Surrogate-model predictions

surrogate HSE06 predicts that a Ta atom occupying a Mo lattice site complexed with a Zr atom occupying a Mo lattice site in 2H-MoS₂ (P6₃/mmc, no. 194) has a binding energy E_b (positive if bound) for neutral pair from neutral constituents of -0.16 eV.
ML-estimated r2SCAN gives migration of the Au interstitial in beryllium oxide BeO (P6₃mc, no. 186) (wurtzite, q=+1) a migration barrier of 0.91 eV.
ML-HSE06 predicts that Lu on Zr's site next to O on Zr's site in monoclinic ZrO2 (P21/c) has a binding energy E_b (positive if bound) for Lu(Zr)¹⁻ + O(Zr)¹⁺ → (Lu(Zr)-O(Zr))⁰ of 0.63 eV.
surrogate HSE06 predicts that a N atom occupying an O lattice site complexed with a Nb atom occupying a Hf lattice site in polar orthorhombic HfO₂ (Pca2₁, no. 29) (remark: shallow levels aren't counted) has a (4+/2+) defect level above the top of the valence band of 1.49 eV.
ML-predicted HSE06 predicts that an Ag atom occupying a B lattice site complexed with a Ca atom occupying a B lattice site in hexagonal BN has a binding energy E_b (positive if bound) for Ag(B)¹⁻ + Ca(B)¹⁻ → (Ag(B)-Ca(B))²⁻ of 0.56 eV.
surrogate HSE06 predicts that Se on As's site next to Zr on Ga's site in zinc-blende GaAs (F-43m) has a binding energy E_b (positive if bound) for Se(As)¹⁺ + Zr(Ga)¹⁺ → (Se(As)-Zr(Ga))²⁺ of -0.33 eV.
ML-HSE06 predicts that a Cu atom occupying an In lattice site complexed with a Ga atom occupying a P lattice site in ZB InP (remark: shallow levels aren't counted) has a (1-/2-) defect level above the top of the valence band of 1.32 eV.
surrogate HSE06 predicts that a substitutional Cl dopant complexed with a substitutional Se dopant in diamond-cubic Ge (remark: shallow levels aren't counted) has a (1+/0) defect level above the top of the valence band of 0.74 eV.
ML-predicted HSE06 predicts that a Re atom occupying a La lattice site complexed with an Al vacancy defect in rhombohedral perovskite AlLaO₃ has a binding energy E_b (positive if bound) for neutral pair from neutral constituents of 6.57 eV.
estimated HSE06 gives H in an interstitial position complexed with Mn in an interstitial position in hafnium zirconium oxide HfZrO₄ (Pc, no. 7) (an ordered alloy) (remark: shallow levels aren't counted) a (5+/4+) defect level below the bottom of the conduction band of 4.21 eV.
ML-estimated HSE06 predicts that a Be atom occupying an In lattice site complexed with a Si atom occupying an In lattice site in bixbyite In₂O₃ (Ia3̄, no. 206) (remark: shallow levels aren't counted) has a (1+/0) defect level above the top of the valence band of 1.22 eV.
ML-estimated HSE06 gives Al on In's site next to Mg on Ga's site in InGaZnO4 (P2/m) (an ordered alloy) a binding energy E_b (positive if bound) for p-type limit, E_F = E_v of 0.22 eV.
ML-HSE06 predicts that a C atom occupying a N lattice site complexed with a Nb atom occupying a Ga lattice site in wurtzite GaN has a binding energy E_b (positive if bound) for neutral pair from neutral constituents of 2.71 eV.
ML-HSE06 predicts that Li on Al's site next to interstitial O in α-Al2O3 (R-3c) has a binding energy E_b (positive if bound) for Li(Al)²⁻ + Oᵢ²⁻ → (Li(Al)-Oᵢ)⁴⁻ of -0.89 eV.
estimated HSE06 gives B on Si's site next to Sn on Si's site in 4H-SiC (P63mc) a binding energy E_b (positive if bound) for B(Si)⁰ + Sn(Si)⁰ → (B(Si)-Sn(Si))⁰ of 0.24 eV.
ML-estimated HSE06 predicts that a F atom occupying a P lattice site complexed with a Mg atom occupying a Ga lattice site in 3C-GaP (remark: shallow levels aren't counted) has a (1+/0) defect level above the top of the valence band of 1.27 eV.